Crystal & Symmetry & Case & Method & Remark & E_vac − E_VBM [eV] \\
\hline
Sn7B4S13 (111) & C2/c & from the bulk band edges & ML-r2SCAN+rVV10 & - & 5.37 \\
Cd2SiS4 (310) & I-4 & from the bulk band edges & ML-HSE06 & - & 7.36 \\
SiS2 & R-3m & (01-18) surface, from the bulk band edges & ML-HSE06 & - & 7.07 \\
CaP4 & P21/c & (010) surface, from the bulk band edges & ML-HSE06 & - & 4.22 \\
BaTlON (011) & P21/c & from the bulk band edges & ML-HSE06 & - & 3.85 \\
Ra4CaO5 (001) & I4/m & from the bulk band edges & ML-HSE06 & - & 3.55 \\
lanthanum chromite (211) & Imma & from the bulk band edges & ML-HSE06 & - & 6.10 \\
Tl2HfI4Cl2 (11-2) & C2/m & from the bulk band edges & ML-r2SCAN+rVV10 & - & 6.34 \\
Ba2ErBr7 (10-1) & P21/c & from the bulk band edges & ML-r2SCAN+rVV10 & 4f levels left out & 6.95 \\
CaNb4O11 & P6322 & (10-10) surface, from the bulk band edges & ML-HSE06 & - & 8.21 \\
LiSi2N3 (130) & Cmc21 & from the bulk band edges & ML-HSE06 & - & 6.74 \\
CsPa3Ta2N4O7 (001) & C2/m & from the bulk band edges & ML-r2SCAN+rVV10 & - & 2.83 \\
Tl3AlO6 (21-34) & R-3 & from the bulk band edges & ML-HSE06 & - & 6.82 \\
Fr2TcBr6 (10-10) & P-3m1 & from the bulk band edges & ML-r2SCAN & - & 5.72 \\
SrIn2GeO6 (010) & Fdd2 & from the bulk band edges & ML-r2SCAN & - & 7.04 \\
Al2Si2O7 & C2/c & (11-1) surface, from the bulk band edges & ML-HSE06 & - & 9.29 \\